{"formula": "C10H8I2MgN2S2", "sg": "C2/c, No. 15", "xc": "ML-r2SCAN+SOC", "VB spin-splitting coefficient α [eV Å]": 0.0000}
{"formula": "KAuS2", "sg": "P4/mbm, No. 127", "xc": "ML-r2SCAN+SOC", "VB spin-splitting coefficient α [eV Å]": 0.0000}